compound  theory  remark  n-type Schottky barrier [eV]
single-layer WS2 on a Ta2Se electrode  ML-r²SCAN+rVV10 with HSE06 band edges  this method failed a lab check  0.25
single-layer BiOI on a TaN(100) electrode  ML-r²SCAN+rVV10 with HSE06 band edges  this method failed a lab check  -0.80
single-layer ZrS2 on a TiTe2 electrode  ML-r²SCAN+rVV10 with HSE06 band edges  this method failed a lab check  0.28
single-layer arsenene on an Au(110) electrode  ML-r²SCAN+rVV10 with HSE06 band edges  this method failed a lab check  0.65
monolayer Bi2Se3 on Pb(100)  ML-r²SCAN+rVV10 with HSE06 band edges  this method failed a lab check  -0.82
single-layer Bi2Se3 on a Ru(0001) electrode  ML-r²SCAN+rVV10 with HSE06 band edges  this method failed a lab check  -0.78
single-layer InSe on a Fe(110) electrode  ML-r²SCAN+rVV10 with HSE06 band edges  this method failed a lab check  0.65
single-layer PtTe2 on a TaC(100) electrode  ML-r²SCAN+rVV10 with HSE06 band edges  this method failed a lab check  0.53